Estimated by a model fitted to DFT

Task: estimate the surrogate r2SCAN+rVV10 result for ScAlN₂(010) [wurtzite (10-10)]/SiO₂(001) (I4̄2d).
Answer: work of interfacial separation 2.99 J/m^2

Q: What does surrogate r2SCAN+rVV10 give for NdGa₂(0001)/hexagonal Si₃N₄(0001) (remark: this method failed a lab check: work of separation)?
A: The work of interfacial separation is 3.19 J/m^2.

Task: estimate the surrogate r2SCAN+rVV10 result for TmMg(100)/Hf₂Si(101).
Answer: work of interfacial separation 2.77 J/m^2

Q: What does surrogate r2SCAN+rVV10 give for Fm-3m TiN(100) on I-42m Cu2HgSiTe4(110) (remark: this method failed a lab check: work of separation)?
A: The work of interfacial separation is 0.81 J/m^2.

Task: estimate the surrogate r2SCAN+rVV10 result for Zr(101̄0)/CoSi(110).
Answer: work of interfacial separation 3.91 J/m^2

Q: What does surrogate r2SCAN+rVV10 give for Pb(111)/Sn(100)?
A: The work of interfacial separation is 0.97 J/m^2.

Task: estimate the surrogate r2SCAN+rVV10 result for CoSi(111)/CoGa(111).
Answer: work of interfacial separation 4.08 J/m^2

Q: What does surrogate r2SCAN+rVV10 give for Fm-3m Au(100) on Pm-3m RbHgF3(110) (remark: this method failed a lab check: work of separation)?
A: The work of interfacial separation is 0.97 J/m^2.

Task: estimate the surrogate r2SCAN+rVV10 result for Pnma TiB(001) on Fm-3m Cs2GeF6(110) (remark: this method failed a lab check: work of separation).
Answer: work of interfacial separation 0.93 J/m^2

Task: estimate the surrogate r2SCAN+rVV10 result for Fm-3m NiSi2(111) on P63/mmc Hf2S(0001).
Answer: work of interfacial separation 3.73 J/m^2

Task: estimate the surrogate r2SCAN+rVV10 result for tetragonal MoO₂(100)/MgCu₂(111).
Answer: work of interfacial separation 2.08 J/m^2

Task: estimate the surrogate r2SCAN+rVV10 result for MgPd(110)/YSi(010).
Answer: work of interfacial separation 2.09 J/m^2